Approximate values from a learned model (not simulated directly):

Crystal  Symmetry  Case  Method  Remark  Result
Ti3PdS6  P-31c  -  ML-r2SCAN  -  shear modulus 37 GPa
CaAu2  I4/mmm  (100) slab  ML-r2SCAN  -  work function 3.5 eV
amorphous Sb55Ti33Hf12 oxide  -  -  ML-r2SCAN+rVV10  a learned potential made the glass  Young's modulus 98 GPa
Ag2MgF4  Cmmm  -  ML-r2SCAN  -  electron effective mass 0.5 m_e
K2Fe(H2P2O7)2·2H2O  P-1  -  ML-r2SCAN+U and HSE06  -  static dielectric constant 5.8
Ir3FeCuSb  Amm2  neutral Fe vacancy (V_Fe), Fe-rich  ML-r2SCAN  -  formation energy 1.1 eV
MgMnZrS4  Imma  -  ML-r2SCAN  -  electron effective mass 0.5 m_e
PaCsO3  Pm-3m  neutral O vacancy (V_O), O-rich  ML-r2SCAN  -  formation energy 6.4 eV
NbGaO4  C2/m  O interstitial (O_i), growth conditions giving the lowest defect formation energy  ML-r2SCAN with HSE06 band edges  further charges may be stable  formation energy with Fermi level in mid gap 2.5 eV
AlCuV  C2/m  -  ML-r2SCAN  -  plasma frequency 3.4 eV
Hf2Mn3Si  R-3m  -  ML-r2SCAN  -  shear modulus 102 GPa
DyMn6Ga6  P2/m  (001) surface  ML-RPBE  -  adsorption energy of C by RPBE 1.9 eV
PbF4 bilayer  -  -  ML-r2SCAN+rVV10  this method failed a lab check  work of separation 0.44 J/m²
P212121 As2O5(101) on Im-3m W(111)  -  -  ML-r2SCAN+rVV10  this method failed a lab check  work of separation 3.9 J/m²
Ga2Zr5C3  R-3m  (0001) slab  ML-PBEsol  -  surface energy 2.0 J/m2
Na4Ni3Sb2O10  C2/m  neutral O vacancy, O-rich  ML-r2SCAN+rVV10  -  formation energy 4.0 eV